Within ML-DFT-r2SCAN, ZrHfC [R3m] (remark: without LO-TO splitting) is found to have a top zone-centre optical mode of 588 1/cm.

Within ML-r²SCAN+rVV10, HgMg<sub>2</sub>SeS<sub>2</sub> [P-1] (remark: without LO-TO splitting) is found to have a top zone-centre optical mode of 361 1/cm.

Mo<sub>2</sub>Ca<sub>7</sub>S<sub>2</sub>O<sub>19</sub> [I4<sub>1</sub>/amd] was studied in ML-r²SCANh (remark: without LO-TO splitting), where its top zone-centre optical mode equals 1120 1/cm.

Within ML-DFT-r2SCAN, CrMgYLiN<sub>4</sub> [I-4] (remark: without LO-TO splitting) is found to have a top zone-centre optical mode of 862 1/cm.

Ba3P4I2O18 [Imm2] was studied in ML-r²SCANh (remark: without LO-TO splitting), where its top zone-centre optical mode equals 1209 1/cm.

AgH<sub>22</sub>C<sub>23</sub>NO<sub>10</sub> [P-1] was studied in ML-DFT-r2SCAN (remark: without LO-TO splitting), where its top zone-centre optical mode equals 3458 1/cm.

Within ML-DFT-r2SCAN, W<sub>2</sub>V<sub>2</sub>O<sub>9</sub> [R-3c] (remark: without LO-TO splitting) is found to have a top zone-centre optical mode of 865 1/cm.

Within ML-r²SCAN+U, Cu<sub>9</sub>Cr<sub>2</sub>Ba<sub>6</sub>O<sub>20</sub> [P1] (remark: without LO-TO splitting) is found to have a top zone-centre optical mode of 763 1/cm.

Within ML-HSEsol, Ag<sub>2</sub>In<sub>2</sub>Cd<sub>2</sub>Al<sub>2</sub>Se<sub>9</sub> [Cm] (remark: without LO-TO splitting) is found to have a top zone-centre optical mode of 406 1/cm.

Within ML-DFT-r2SCAN, Pt<sub>4</sub>Bi<sub>5</sub>Y<sub>15</sub>O<sub>32</sub> [Ibam] (remark: without LO-TO splitting) is found to have a top zone-centre optical mode of 701 1/cm.

Within ML-DFT-r2SCAN, Pt2RhTe6 [C2/m] (remark: without LO-TO splitting) is found to have a top zone-centre optical mode of 189 1/cm.

Ru3C [Pnma] was studied in ML-DFT-r2SCAN (remark: without LO-TO splitting), where its top zone-centre optical mode equals 585 1/cm.